Formula	Theory	Mass density [g/cc]
amorphous Si68Sr23Ti9 oxide	an ML model of a learned potential	2.9